formula, symmetry, system, method, remark, result
Pd5PbP, P4/mmm, -, ML-r2SCAN meta-GGA, -, Drude plasma energy ħΩ_p 4.06 eV
"(Tb,W)Ox-inserted amorphous SiO2/HfO2 (inserted cations: 75% Tb, 25% W)", -, -, ML-r2SCAN meta-GGA, a learned potential made the glass; this method failed a lab check; the HfO2 is largely crystalline, ΔVt -0.287 V
amorphous Hf59Mn41 oxide, -, -, ML-r2SCAN+rVV10, a learned potential made the glass, Young's modulus (Y) 97 GPa
"amorphous C:H (14 at.% H, 2.259 g/cc)", -, -, ML-r2SCAN+rVV10, a learned potential made the glass, Young's modulus (Y) 275 GPa
TiMo2Pt2Ru4Zn2Sb, "I4/mmm, No. 139", -, ML-r2SCAN meta-GGA, -, modulus of elasticity in shear 98 GPa
Ca4V2O9(0001), "P63/m, No. 176", -, ML-r2SCAN meta-GGA, -, VBM depth below vacuum 4.80 eV
Li6Al2Si, "P-3m1, No. 164", -, ML-r2SCAN meta-GGA, -, modulus of elasticity in shear 29.2 GPa
ScF, Pm-3m, -, ML-r2SCAN meta-GGA, -, ρ(300 K) 59 μΩ-cm
Tl2Ir2O7, "Fd-3m, No. 227", -, ML-r2SCAN+rVV10, -, modulus of elasticity in shear 88 GPa
BaZn7Sn7Ge2Bi14O47, "P-1, No. 2", -, ML-r2SCANh, -, ion-clamped dielectric constant 4.78
Hf5Si3 on H-terminated diamond(001), -, -, ML-r2SCAN meta-GGA, -, specific interfacial energy 2.17 J m-2
hexagonal hafnium(0001)/trigonal zirconium diselenide (0001) interface, -, -, ML-r2SCAN+rVV10 with HSE06 band edges, this method failed a lab check, electron barrier height 0.11 eV
WSi2N4 monolayer contacted by niobium nitride (100), -, -, ML-r2SCAN+rVV10 with HSE06 band edges, this method failed a lab check, electron barrier height 0.07 eV
LaLi2Te2(1 0 0), "Pnma, No. 62", from the bulk band edges, ML-r2SCAN+rVV10, -, VBM depth below vacuum 3.63 eV
anti-ThCr2Si2-type La2BiO2(101)/cubic potassium magnesium fluoride (100) interface, -, -, ML-r2SCAN+rVV10 with HSE06 band edges, this method failed a lab check, electron barrier height 2.70 eV
amorphous TaSiTiOx (Ta:Si:Ti = 53:41:6), -, -, ML-r2SCAN meta-GGA, a learned potential made the glass, static dielectric constant 10.3